## NiVO$_3$ (space group P-1)
ML-r²SCAN+U results
estimated band gap: 1.22 eV

## ZrGe$_2$/ZnO (10-10) Schottky junction
ML-DFT (r2SCAN) results
interface energy: -1.46 J/m²

## LaYScAlO$_6$ (space group Pc), Y_Sc–Sc_Y double antisite, charge: 0
ML-DFT (r2SCAN) results
energy to exchange two nearby atoms: 1.09 eV

## CaIrPdSn2 (space group P21/m)
ML-DFT (r2SCAN) results
formation energy: -0.60 eV per atom

## Ni (111) deposited on Sr$_2$ZnN$_2$ (001)
ML-r²SCAN+rVV10 results
remark: this method failed a lab check
work of separation: 1.21 J/m²

## LiCrS$_2$ (space group R3m)
ML-DFT (r2SCAN) results
estimated band gap: 1.66 eV

## ScZrZn$_2$ (space group P4/mmm), (111) face
ML-DFT (r2SCAN) results
surface energy: 1.66 J/m²

## TlSrMnCl5 (space group C2/c)
ML-r²SCAN+U+rVV10 results
estimated band gap: 4.61 eV